A fitted model's guesses (not calculations)

ML-r2SCAN meta-GGA run on Pt-Cu-Zn compound Pt4Cu4Zn in I4/mmm finished: ε2 at 1 eV excluding the intraband (Drude) term = 32.1
ML-r2SCAN meta-GGA run on HSrGaN2 in C2/m finished: minimum lattice thermal conductivity κ_min = 1.12 W/(m K)
ML-r2SCAN meta-GGA run on Rh3Ga5In9CrSr9 in P-6m2 finished: maximum ρλ over the transport axes = 58 ×10⁻¹⁶ Ω m²
ML-r²SCAN+rVV10 shifted to the HSE06 gap run on lead tin bromide (Pb2SnBr8) in C2/m finished: static refractive index n(0) = 2.16